Machine-learning estimates, not calculations

Calculations on the N monovacancy directly beside the F interstitial in hexagonal GaN with ML-predicted HSE06 yield a defect-pair binding energy for v_N(+1) + F_i(+1) → v_N–F_i(+2) of 2.65 eV. Calculations on Be substituting for Si paired with Zn on the Si site in low quartz (SiO2) with ML-estimated HSE06 yield a binding energy (positive if they attract) (Be_Si(0) + Zn_Si(-1) → Be_Si–Zn_Si(-1)) of 1.84 eV.